Q: What does ML-r2SCAN give for monoclinic Bi4 O8 Sn1 [C2/m] (remark: without LO-TO splitting)?
A: The ω_max(Γ) is 634 cm⁻¹.

Q: What does ML-r2SCAN give for ZnSnTeO6 [P-1] (remark: without LO-TO splitting)?
A: The ω_max(Γ) is 758 cm⁻¹.

Q: What does ML-r²SCAN0 give for orthorhombic B1 Na5 O4 [Pbca] (remark: without LO-TO splitting)?
A: The ω_max(Γ) is 1176 cm⁻¹.

Task: estimate the ML-r2SCAN result for Sr3ErIrO6 [R-3c] (remark: without LO-TO splitting).
Answer: ω_max(Γ) 597 cm⁻¹

Task: estimate the ML-r²SCAN+rVV10 result for monoclinic Bi3 Br1 Se4 [C2/m] (remark: without LO-TO splitting).
Answer: ω_max(Γ) 186 cm⁻¹

Task: estimate the ML-r2SCAN result for willemite-type zinc germanate (remark: without LO-TO splitting).
Answer: ω_max(Γ) 823 cm⁻¹

Q: What does ML-r²SCAN+U give for K2RbAl2V2F15 [R-3m] (remark: without LO-TO splitting)?
A: The ω_max(Γ) is 715 cm⁻¹.

Task: estimate the ML-r²SCAN+U result for Rb3K2PuO6 [C2/m] (remark: without LO-TO splitting).
Answer: ω_max(Γ) 625 cm⁻¹

Task: estimate the ML-r2SCAN result for TiZn3Cd4Ni4 [Imma] (remark: without LO-TO splitting).
Answer: ω_max(Γ) 279 cm⁻¹

Q: What does ML-r²SCAN+rVV10 give for trigonal Ba2 Ca1 Se3 [P-3m1] (remark: without LO-TO splitting)?
A: The ω_max(Γ) is 212 cm⁻¹.

Task: estimate the ML-r2SCAN result for Ba2CuO2F2 [I4/mmm] (remark: without LO-TO splitting).
Answer: ω_max(Γ) 467 cm⁻¹

Q: What does ML-r²SCAN+rVV10 give for BSbP2Se6 [P-3] (remark: without LO-TO splitting)?
A: The ω_max(Γ) is 712 cm⁻¹.

Task: estimate the ML-r2SCAN result for HfY2Pd4Sb4 [I-42m] (remark: without LO-TO splitting).
Answer: ω_max(Γ) 200 cm⁻¹

Q: What does ML-r2SCAN give for cubic Cr1 Cs2 F6 In1 [Fm-3m] (remark: without LO-TO splitting)?
A: The ω_max(Γ) is 512 cm⁻¹.

Q: What does ML-r²SCAN+U give for triclinic Bi1 O5 P1 V1 [P-1] (remark: without LO-TO splitting)?
A: The ω_max(Γ) is 1055 cm⁻¹.

Task: estimate the ML-r2SCAN result for Ca9(O2)(OH)16 [C2/m] (remark: without LO-TO splitting).
Answer: ω_max(Γ) 3775 cm⁻¹

Task: estimate the ML-r2SCAN result for LaO(NO3) [R32] (remark: without LO-TO splitting).
Answer: ω_max(Γ) 1455 cm⁻¹

Q: What does ML-r2SCAN give for monoclinic Cr1 Ho4 O29 Te10 [P2/m] (remark: without LO-TO splitting)?
A: The ω_max(Γ) is 851 cm⁻¹.

Task: estimate the ML-r²SCAN+rVV10 result for tetragonal Ga1 Ge1 K1 Te4 [I-4] (remark: without LO-TO splitting).
Answer: ω_max(Γ) 239 cm⁻¹

Q: What does ML-HSEsol give for monoclinic Hg1 I2 Mn2 O2 [C2/m] (remark: without LO-TO splitting)?
A: The ω_max(Γ) is 596 cm⁻¹.

Q: What does ML-r²SCAN+rVV10 give for triclinic MoH16C8O2Cl2 [P-1] (remark: without LO-TO splitting)?
A: The ω_max(Γ) is 3154 cm⁻¹.

Q: What does ML-r2SCAN give for orthorhombic Al1 O5 Sc1 Ti1 [Pnma] (remark: without LO-TO splitting)?
A: The ω_max(Γ) is 909 cm⁻¹.

Q: What does ML-r2SCAN give for monoclinic Mn1 Nb2 O7 Ti10 [Cm] (remark: without LO-TO splitting)?
A: The ω_max(Γ) is 548 cm⁻¹.

Q: What does ML-r2SCAN give for rhombohedral C6 Ga4 Zr3 [R-3m] (remark: without LO-TO splitting)?
A: The ω_max(Γ) is 750 cm⁻¹.

Q: What does ML-r2SCAN give for monoclinic Ga5 Zn2 [C2/c] (remark: without LO-TO splitting)?
A: The ω_max(Γ) is 209 cm⁻¹.

Task: estimate the ML-r2SCAN result for rhombohedral Ga2 Pt1 Ru4 Sn1 V2 [R3m] (remark: without LO-TO splitting).
Answer: ω_max(Γ) 264 cm⁻¹

Task: estimate the ML-r²SCAN+rVV10 result for Np3Sb2S2Br11 [P63/m] (remark: without LO-TO splitting).
Answer: ω_max(Γ) 289 cm⁻¹

Task: estimate the ML-r2SCAN result for orthorhombic Cr2 Ta1 [Immm] (remark: without LO-TO splitting).
Answer: ω_max(Γ) 366 cm⁻¹

Q: What does ML-r²SCAN0 give for tetragonal Mo2 Na1 O8 Pr1 [I-4] (remark: without LO-TO splitting)?
A: The ω_max(Γ) is 947 cm⁻¹.

Task: estimate the ML-r2SCAN result for monoclinic F4 Pd1 Tl2 [P2_1/c] (remark: without LO-TO splitting).
Answer: ω_max(Γ) 502 cm⁻¹

Q: What does ML-r²SCAN+rVV10 give for tetragonal Ba2 Hf1 Se2 Te2 [I4/mmm] (remark: without LO-TO splitting)?
A: The ω_max(Γ) is 211 cm⁻¹.

Task: estimate the ML-r2SCAN result for monoclinic B3 Ca9 Ga1 N12 Sc2 [P2_1] (remark: without LO-TO splitting).
Answer: ω_max(Γ) 1638 cm⁻¹